# Surrogate-model predictions for materials that may not exist (not calculations)

* orthorhombic FrZnBr3 (Pnma): ML-hybrid DFT (HSE06) predicted E_gap 4.6 eV
* hexagonal Ru3Zn(10-10) surface (P63/mmc): ML-RPBE hydrogen adsorption energy calculated with the RPBE functional -0.4 eV